# Predictions of a model fitted to DFT for possibly hypothetical materials (not first-principles results)

Compound, Symmetry, System, Functional, Remark, Result
Pt₃Sr₄, "I4̄3d, No. 220", -, ML-PBEsol, -, predicted band gap 0.00 eV
MgCa₄Se₅, "P2₁3, No. 198", -, ML-r²SCAN+rVV10, -, hole mass 1.08 m_e
P6₃/mmc MoSe₂(0001)/P6₃mc BeO(101̄0) heterointerface, -, -, ML-r²SCAN+rVV10 with HSE06 band edges, -, valence offset (film less substrate) 3.14 eV
CdLiKTe₂, "P3m1, No. 156", -, ML-r²SCAN+rVV10, -, bulk modulus 25.8 GPa
Y₂GaFe₅W₂, "P4/mbm, No. 127", "neutral W vacancy (V_{W}), W-rich regime", ML-r2SCAN, -, formation energy 1.70 eV
CoIn₂AlTbB₂, "Cm, No. 8", (110) surface, ML-r2SCAN, -, surface energy 1.21 J/m2
CoIr2, P-3m1, (0001) surface, ML-r2SCAN, -, work function 5.34 eV
amorphous La44Ba29Zr27 oxide, -, -, ML-r²SCAN+rVV10, a learned potential made the glass, formation energy -3.53 eV/atom
Fm3̄m ScAs(100)/P6₃/mmc V₂AlC(0001) junction, -, -, ML-r²SCAN+rVV10, this method failed a lab check, work of separation 3.07 J/m²
Ge₃Sb₂Te₅Se₄, "P4/mmm, No. 123", (101) surface, an ML model of the study of adsorption in HSE06+D4 (starting from r²SCAN's structures), -, adsorption energy of CO by HSE06+D4 -0.25 eV
1L GeS supported on Pb(110), -, -, ML-r²SCAN+rVV10 with HSE06 band edges, this method failed a lab check, electron barrier 0.84 eV
Ti host with Ta solute at T = 400 K, -, -, ML-r2SCAN, -, free energy of segregation to grain boundaries -0.20 eV
"interface between crystalline W₃TaN₄ and a-Al₂O₃, interfacial oxygen 4.5 nm⁻²", -, -, ML-r2SCAN, a learned potential made the glass, unrelaxed work of separation 3.49 J/m²
interface between IrOs and a-Al₂O₃, -, -, ML-r2SCAN, a learned potential made the glass; this method failed a lab check, effective work function 4.76 eV
PtYGe, "P6̄2m, No. 189", (112̄1) surface, ML-RPBE, -, adsorption energy of CH3 by RPBE 0.61 eV
Sn₆CuTi₁₀, "P3̄1m, No. 162", -, ML-r2SCAN, -, bulk modulus 114 GPa